Learned estimates of DFT results (not calculations).

NiY3 (Pnma), Y and Ni on each other's sites, charge: 0 by ML-r2SCAN meta-GGA → energy to exchange two nearby atoms 3.14 eV